Estimates for ideal, clean interfaces

{"compound": "Re(0001)/Hf-terminated orthorhombic perovskite-type SrHfO3(101) interface", "method": "ML-r2SCAN+rVV10", "remark": "this method failed a lab check: a work of adhesion's change between two substrates", "separation work [J m-2]": 1.5}
{"compound": "film of Lu2Ti2O7(110) [Fd-3m] on Rb2PtCl6(110) [Fm-3m]", "method": "ML-r2SCAN+rVV10", "ideal work of separation (W_sep) [J m-2]": 0.5}
{"compound": "film of LuPd(110) [Pm-3m] on Be(0001) [P63/mmc]", "method": "ML-r2SCAN+rVV10", "ideal work of separation (W_sep) [J m-2]": 2.9}
{"compound": "film of YGe3(010) [Cmcm] on BeO(10-10) [P63mc]", "method": "ML-r2SCAN+rVV10", "remark": "this method failed a lab check: work of separation", "ideal work of separation (W_sep) [J m-2]": 1.1}
{"compound": "film of InTe(110) [Fm-3m] on Ag2BaS2(0001) [P-3m1]", "method": "ML-r2SCAN+rVV10", "remark": "this method failed a lab check: work of separation", "ideal work of separation (W_sep) [J m-2]": 0.7}
{"compound": "Fm-3m Co2FeAl(110) on Pm-3m CoGa(110)", "method": "ML-r2SCAN+rVV10", "ideal work of separation (W_sep) [J m-2]": 4.7}
{"compound": "film of Al(111) [Fm-3m] on AlF3(11-20) [R-3c]", "method": "ML-r2SCAN+rVV10", "remark": "this method failed a lab check: work of separation", "ideal work of separation (W_sep) [J m-2]": 0.3}
{"compound": "film of Co2Al9(101) [P21/c] on Na3OCl(110) [Pm-3m]", "method": "ML-r2SCAN+rVV10", "remark": "this method failed a lab check: work of separation", "ideal work of separation (W_sep) [J m-2]": 1.3}
{"compound": "film of Ta5Si3(110) [I4/mcm] on In(110) [I4/mmm]", "method": "ML-r2SCAN+rVV10", "ideal work of separation (W_sep) [J m-2]": 2.7}
{"compound": "I4/mcm Nb5Si3(110) on P63/mcm Ti5Si3(10-10)", "method": "ML-r2SCAN+rVV10", "ideal work of separation (W_sep) [J m-2]": 4.4}
{"compound": "film of Na3P(0001) [P63/mmc] on MoS2(0001) [P63/mmc]", "method": "ML-r2SCAN+rVV10", "ideal work of separation (W_sep) [J m-2]": 0.5}
{"compound": "film of YSi(010) [Cmcm] on YB6(110) [Pm-3m]", "method": "ML-r2SCAN+rVV10", "ideal work of separation (W_sep) [J m-2]": 3}
{"compound": "Pmc21 InGaN2(100) [wurtzite (11-20)] on Pm-3m KMgH3(110)", "method": "ML-r2SCAN+rVV10", "ideal work of separation (W_sep) [J m-2]": 1.4}
{"compound": "film of Ru(10-10) [P63/mmc] on BaCu2Se2(100) [Pnma]", "method": "ML-r2SCAN+rVV10", "remark": "this method failed a lab check: work of separation", "ideal work of separation (W_sep) [J m-2]": 2.9}
{"compound": "film of LiC(011) [Immm] on RbF(100) [Fm-3m]", "method": "ML-r2SCAN+rVV10", "ideal work of separation (W_sep) [J m-2]": 0.3}
{"compound": "film of SrTl(110) [Pm-3m] on La2Si2O7(011) [P21/c]", "method": "ML-r2SCAN+rVV10", "remark": "this method failed a lab check: work of separation", "ideal work of separation (W_sep) [J m-2]": 1.4}
{"compound": "film of Co2AlSi2(01-11) [P-3m1] on CaMg2As2(0001) [P-3m1]", "method": "ML-r2SCAN+rVV10", "remark": "this method failed a lab check: work of separation", "ideal work of separation (W_sep) [J m-2]": 1.2}
{"compound": "film of ScPt3(111) [Pm-3m] on Zn2PN3(100) [Cmc21]", "method": "ML-r2SCAN+rVV10", "remark": "this method failed a lab check: work of separation", "ideal work of separation (W_sep) [J m-2]": 1.9}
{"compound": "film of GeS(001) [Pnma] on ZnGa2Se4(100) [I-4]", "method": "ML-r2SCAN+rVV10", "ideal work of separation (W_sep) [J m-2]": 0.3}
{"compound": "Fdd2 Y3Ge5(010) on R-3m CdCl2(0001)", "method": "ML-r2SCAN+rVV10", "remark": "this method failed a lab check: work of separation", "ideal work of separation (W_sep) [J m-2]": 0.4}
{"compound": "P4/mmm TiAlN2(001) [rock salt (100)] on P63/mmc Ti(0001)", "method": "ML-r2SCAN+rVV10", "ideal work of separation (W_sep) [J m-2]": 3.7}
{"compound": "P42/n Nb3Si(100) on Pnma Co2Si(001)", "method": "ML-r2SCAN+rVV10", "ideal work of separation (W_sep) [J m-2]": 4.2}
{"compound": "film of HfO2(110) [Fm-3m] on GaF3(01-12) [R-3c]", "method": "ML-r2SCAN+rVV10", "ideal work of separation (W_sep) [J m-2]": 1}
{"compound": "Im-3m V(100) on P42/mnm RuO2(110)", "method": "ML-r2SCAN+rVV10", "ideal work of separation (W_sep) [J m-2]": 5.2}
{"compound": "film of Ti2C(100) [Fd-3m] on Cu2CdGeTe4(001) [I-42m]", "method": "ML-r2SCAN+rVV10", "remark": "this method failed a lab check: work of separation", "ideal work of separation (W_sep) [J m-2]": 2.1}
{"compound": "film of V8N(110) [P42/mnm] on Cu2ZnSiTe4(001) [I-42m]", "method": "ML-r2SCAN+rVV10", "remark": "this method failed a lab check: work of separation", "ideal work of separation (W_sep) [J m-2]": 2.5}
{"compound": "film of RuAl(110) [Pm-3m] on Al2Ge2O7(11-1) [C2/c]", "method": "ML-r2SCAN+rVV10", "remark": "this method failed a lab check: work of separation", "ideal work of separation (W_sep) [J m-2]": 1.4}
{"compound": "film of Au(100) [Fm-3m] on AgLaOS(102) [P4/nmm]", "method": "ML-r2SCAN+rVV10", "remark": "this method failed a lab check: work of separation", "ideal work of separation (W_sep) [J m-2]": 1.3}
{"compound": "Pd(001) on MoB(112) (α-MoB structure)", "method": "ML-r2SCAN+rVV10", "remark": "this method has passed no lab check, and failed one on pairs that react", "separation work [J m-2]": 4.1}
{"compound": "film of CdCN2(01-12) [R-3m] on YAlO3(001) [Pnma]", "method": "ML-r2SCAN+rVV10", "ideal work of separation (W_sep) [J m-2]": 1.5}
{"compound": "film of ThTe(100) [Pm-3m] on Sb2Se3(100) [Pnma]", "method": "ML-r2SCAN+rVV10", "remark": "this method failed a lab check: work of separation", "ideal work of separation (W_sep) [J m-2]": 3.4}
{"compound": "film of W(111) [Im-3m] on Gd3BiO3(20-1) [C2/m]", "method": "ML-r2SCAN+rVV10", "remark": "this method failed a lab check: work of separation", "ideal work of separation (W_sep) [J m-2]": 3.1}